Machine-learning estimates, not calculations

4H-SiC, Cl substituting for C paired with a S atom occupying a C site / ML-HSE06 / pair binding energy at total charge 0 0.72 eV